Approximate values from a learned model for possibly hypothetical materials (not first-principles results).

* Bi3CuSnS7 (space group #173): ML-r2SCAN hole-polaron mass m_pol 1.58 m_e
* CuPd3I6Cl2 (space group C2/c): ML-r2SCAN+rVV10 and r2SCAN hole-polaron mass m_pol 1.65 m_e
* Ra2Ta2O7 (space group C2/m): ML-r2SCAN hole-polaron mass m_pol 7.8 m_e
* CsKSb (space group #166): ML-r2SCAN hole-polaron mass m_pol 3.32 m_e
* Ca4HfTi3O12 (space group #1): ML-r2SCAN hole-polaron mass m_pol 6.5 m_e
* Al3CdP5 (space group #33): ML-r2SCAN hole-polaron mass m_pol 0.83 m_e
* CoGaP2 (space group #122): ML-r2SCAN hole-polaron mass m_pol 0.44 m_e
* Cs4Na9SnI10Cl7 (space group Cm): ML-r2SCAN hole-polaron mass m_pol 5.8 m_e
* Tl5Se2Cl (space group #140): ML-r2SCAN+rVV10 and r2SCAN hole-polaron mass m_pol 0.301 m_e
* MgSc2O4 (space group Fd-3m): ML-r2SCAN hole-polaron mass m_pol 5.7 m_e
* BaPdSe (space group #198): ML-r2SCAN hole-polaron mass m_pol 1.11 m_e
* Sr3CrRhO6 (space group #2): ML-r2SCAN hole-polaron mass m_pol 7.5 m_e
* Gd6Se2SO6 (space group P-3m1): ML-r2SCAN hole-polaron mass m_pol 1.92 m_e
* Li6AlTl2Sb2As3 (space group Cc): ML-r2SCAN+rVV10 and r2SCAN hole-polaron mass m_pol 0.46 m_e
* Ca3ZnO4 (space group #65): ML-r2SCAN hole-polaron mass m_pol 6.6 m_e
* Ba10CaMnSe12 (space group #12): ML-r2SCAN+rVV10 and r2SCAN hole-polaron mass m_pol 3.26 m_e